{"compound": "monoclinic lanthanum beryllium titanium oxide La2BeTiO6", "space_group": "P2_1/c", "system": "Be and Ti on each other's sites, charge: 0", "method": "ML-r2SCAN+U", "E_f (close antisite pair) [eV]": 1.16}
{"compound": "orthorhombic Ag-In-Sn compound AgIn3Sn", "space_group": "Fmmm", "system": "In and Sn on each other's sites, charge: 0", "method": "ML-r2SCAN meta-GGA", "E_f (close antisite pair) [eV]": 0.03}
{"compound": "orthorhombic Y-Tl-Co-Pt compound Y3TlCoPt2", "space_group": "Ima2", "method": "ML-r2SCAN meta-GGA", "shear modulus μ [GPa]": 33.2}
{"compound": "monoclinic Rb3Y9Te6As2P6", "space_group": "Cc", "method": "ML-r2SCAN+rVV10", "isotope-pure κph at room temperature, averaged over directions (BTE, r2SCAN) [W/(m·K)]": 1.66}
{"compound": "Pd (110) contact to 1L SnO", "method": "ML-r2SCAN+rVV10", "energy per unit area to separate the interface into unrelaxed slabs [J/m^2]": 2.58}
{"compound": "orthorhombic Cu-Be compound CuBe", "space_group": "Cmcm", "system": "(010) facet", "method": "ML-r2SCAN meta-GGA", "workfunction [eV]": 4.84}
{"compound": "amorphous Ga15S46Se39", "method": "an ML model of a learned potential", "volumetric mass density [g/cm^3]": 3.31}
{"compound": "InP/In0.375Al0.625As0.75P0.25 heterojunction, pseudomorphic on InP(001)", "method": "ML-HSE06 + SOC", "remark": "this method failed a lab check", "conduction band discontinuity ΔEc (positive if higher in the second layer) [eV]": 0.50}
{"compound": "rhombohedral tantalum gallium molybdenum oxide Ta4Ga7MoO12", "space_group": "R3m", "method": "ML-r2SCAN meta-GGA", "shear modulus μ [GPa]": 56}
{"compound": "VS2 contact to 1L SnS2", "method": "ML-r2SCAN+rVV10", "energy per unit area to separate the interface into unrelaxed slabs [J/m^2]": 0.24}
{"compound": "amorphous Se-S-Ge-Si (30 at.% S, 15 at.% Ge and 11 at.% Si, balance Se)", "method": "an ML model of a learned potential", "volumetric mass density [g/cm^3]": 2.95}
{"compound": "amorphous indium gallium silicon oxide (Ga/(In+Ga+Si) = 0.15, Si/(In+Ga+Si) = 0.11)", "method": "ML-r2SCAN+rVV10", "remark": "a learned potential made the glass", "volumetric mass density [g/cm^3]": 6.19}
{"compound": "amorphous C85H15 at 2.298 g/cm³", "method": "ML-r2SCAN+rVV10", "remark": "a learned potential made the glass", "formation energy [eV/atom]": 0.45}
{"compound": "amorphous silicon aluminum lanthanum oxide (Al/(Si+Al+La) = 0.35, La/(Si+Al+La) = 0.29)", "method": "ML-r2SCAN meta-GGA", "remark": "a learned potential made the glass", "predicted bandgap with tail states [eV]": 4.37}
{"compound": "IrSi deposited on N-terminated diamond (100)", "method": "ML-r2SCAN meta-GGA", "specific interfacial energy [J/m^2]": 3.53}
{"compound": "cubic Li-Ni-Al compound Li2NiAl", "space_group": "F-43m", "method": "ML-r2SCAN meta-GGA", "E_form [eV/atom]": -0.20}
{"compound": "NaF (100)/BaO (100) interface", "method": "ML-r2SCAN+rVV10 with HSE06 band edges", "valence band discontinuity ΔEv (positive if higher in the film) [eV]": -4.20}
{"compound": "a-Er2Ti2O7 gate dielectric on GaN", "method": "ML-r2SCAN with hybrid band edges", "remark": "a learned potential made the glass; this method failed a lab check; 4f levels left out", "electron tunneling barrier [eV]": 1.03}
{"compound": "orthorhombic barium lanthanum cadmium selenide BaLa2CdSe5", "space_group": "Pmm2", "method": "ML-r2SCAN+rVV10", "predicted energy band gap [eV]": 1.39}
{"compound": "orthorhombic Ti-Ru compound Ti2Ru", "space_group": "Cmcm", "system": "(010) facet", "method": "ML-RPBE", "DFT-RPBE CO adsorption energy [eV]": -2.75}
{"compound": "monoclinic scandium zinc sulfide Sc4ZnS2", "space_group": "Pc", "method": "ML-r2SCAN meta-GGA", "B0 [GPa]": 84}
{"compound": "amorphous Hf21Se77S2", "method": "ML-r2SCAN meta-GGA", "remark": "a learned potential made the glass", "total dielectric constant (electronic + ionic)": 13.8}
{"compound": "luzonite-type InGa3As4", "system": "As on the Ga site", "method": "ML-r2SCAN with HSE06 band edges", "remark": "further charges may be stable", "acceptor ionization energy (0/-1) [eV]": 1.35}
{"compound": "rhombohedral yttrium cobalt sulfide YCo4S4", "space_group": "R3m", "method": "ML-DFT-LDA", "B0 [GPa]": 119}